an ML model of a learned potential predicts that a-Y2O3-Al2O3-SiO2 (molar ratio 42.7:28.2:29.1) has a volumetric mass density of 4.08 g/cm³. an ML model of a learned potential gives a-Si0.52Ta0.3Al0.12Sr0.06O1.55N0.32 a volumetric mass density of 4.22 g/cm³. an ML model of a learned potential gives a-Se43As30S24Ga3 a volumetric mass density of 3.80 g/cm³. an ML model of a learned potential predicts that a-Si0.67Ta0.33O1.95N0.15 has a volumetric mass density of 3.87 g/cm³.